These calculated values have been blurred a little, so none is exact

## crystalline InGaZnO4, with Ga and Zn ordered in rows, nearest-neighbor pair of a H atom at an interstitial site and a vacant O site
approximate HSE06 results
binding energy (positive if they attract) (between neutral defects): 1.04 eV